BiSc₀.₅Al₀.₅O₃/KNb₀.₅Ta₀.₅O₃ interface on SrTiO₃(001) by an ML model of a dielectric-dependent hybrid + SOC (remark: this method failed a lab check) → valence-band edge of the first layer above that of the second layer 0.8 eV
Y2Ge2O7 [C2/m] by ML-r2SCAN → ε_s 10
double-layer ZrCl₂ by ML-r2SCAN+rVV10 (remark: this method failed a lab check) → work of adhesion 0.25 J m-2
Ti4SnSb3 [P63/mmc], (10-10) surface by ML-r2SCAN+rVV10 → surface formation energy 1.2 J m-2
Na₂CuCo(CN)₆ [I4/mmm, no. 139] by ML-HSE06 → optical permittivity ε_opt 2.5
ZrNCl monolayer in contact with NiSi₂(110) by ML-r2SCAN+rVV10 with HSE06 band edges (remark: this method failed a lab check) → n-type SBH 0.3 eV
interface between a-Sr₀.₉Ti₀.₁O₁.₃₃N₀.₁₅ and GaN by ML-r2SCAN with hybrid band edges (remark: a learned potential made the glass; this method failed a lab check) → conduction-band offset ΔE_c (barrier for electrons) 1.2 eV
melt-quenched amorphous Se₀.₆₉Te₀.₃₁ by ML-r2SCAN+rVV10 (remark: a learned potential made the glass) → E_form 0.1 eV per atom
PtSe₂ monolayer in contact with Nb₂CS₂ by ML-r2SCAN+rVV10 with HSE06 band edges (remark: this method failed a lab check) → n-type SBH 1.4 eV
melt-quenched amorphous Al₀.₄₉Ca₀.₃₈Si₀.₁₃Ox by ML-r2SCAN+rVV10 (remark: a learned potential made the glass) → tensile modulus 91 GPa
K₂Co₃Re₃Hg₆O₂₂ [P2₁, no. 4] by ML-r2SCAN → estimated VBM–CBM gap 1.2 eV
melt-quenched amorphous Ta₀.₄₉La₀.₂₂Bi₀.₁₉Ti₀.₁Ox by ML-r2SCAN with HSE06's shift (remark: a learned potential made the glass; this method failed a lab check) → estimated optical band gap (Tauc) 4.3 eV
ZrWS₄ [P2/m, no. 10] by ML-r2SCAN+rVV10 → modulus of rigidity 28 GPa
GaSe monolayer in contact with Co(10-10) by ML-r2SCAN+rVV10 with HSE06 band edges (remark: this method failed a lab check) → n-type SBH 0.8 eV
EuI₂ [P-3m1, no. 164] by ML-HSE06 → estimated VBM–CBM gap 3.0 eV
Ce₂CoCuGe₄ [Amm2, no. 38] by ML-r2SCAN+rVV10 → estimated VBM–CBM gap 0.0 eV
Zr(0001) [P6₃/mmc]/BaGeN₂(001) [I-42d] interface by ML-r2SCAN+rVV10 with HSE06 band edges (remark: this method failed a lab check) → n-type SBH 1.4 eV
Zn3Cr2S6 [R-3c] by ML-r2SCAN (remark: without LO-TO splitting) → maximum zone-center phonon frequency (no LO-TO splitting) 382 1/cm
Ca₂Zr₃O₈ [P-1, no. 2] by ML-DD-RSH-CAM → estimated VBM–CBM gap 7.2 eV
film of BiSc on a-Al₂O₃ by ML-r2SCAN (remark: a learned potential made the glass) → unrelaxed work of adhesion 1.5 J m-2
Ba4Sb6O19 [I23], La on Ba's site by ML-r2SCAN with HSE06 band edges (remark: further charges may be stable) → charge-state transition level (0/+) referenced to the VBM 2.7 eV
ScCl₃ [Pm-3m, no. 221], (110) surface plane by ML-r2SCAN → ionization potential (IP) 8.6 eV
GeS monolayer in contact with In(001) by ML-r2SCAN+rVV10 → rigid work of separation 0.5 J m-2
Mg4ZnS5 [I-4m2], Zn on Mg's site, in the growth that favours it most by ML-r2SCAN with HSE06 band edges (remark: further charges may be stable) → formation energy with the Fermi level at midgap 0.0 eV